Approximate values from a learned model for materials that may not exist (not simulated directly).

We ran ML-r2SCAN on Cr₂Rh₃ (space group I4/mmm, tetragonal) and found that its bulk over shear modulus is 1.71.
We ran ML-r2SCAN on BiC₂Sc₄Sn (space group P-6m2, hexagonal) and found that its bulk over shear modulus is 1.60.